ML-r²SCAN gives Zr₆AlSb₂ (space group #189) a predicted energy gap of 0.00 eV.
ML-r²SCAN predicts that Mg21Sc2ZnRu6 (space group P2/m) has a predicted energy gap of 0.00 eV.
ML-r²SCAN gives SrGa₉Co₂Ni₉Sn (space group #191) a predicted energy gap of 0.00 eV.
ML-r²SCANh gives Ga₂Sn₂S₅ (space group #33) a predicted energy gap of 2.59 eV.